Estimated by a model fitted to DFT

| compound | theory | remark | work of separation [J/m²] |
|---|---|---|---|
| Mg (0001) on top of MgB$_{2}$ (10$\bar{1}$1) | ML-predicted r²SCAN+rVV10 | this method has passed no lab check, and failed one on pairs that react | 1.84 |
| PrCd (100) (Pm$\bar{3}$m) on top of CaI$_{2}$ (0001) (P$\bar{3}$m1) | ML-predicted r²SCAN+rVV10 | this method failed a lab check: work of separation | 0.32 |
| Ca (111) on top of rutile-type GeO$_{2}$ (100) | ML-predicted r²SCAN+rVV10 | this method failed a lab check: a work of adhesion's change between two substrates | 2.45 |
| Im-3m Li(100) on I4/m Nb5Te4(110) | ML-predicted r²SCAN+rVV10 | - | 1.1 |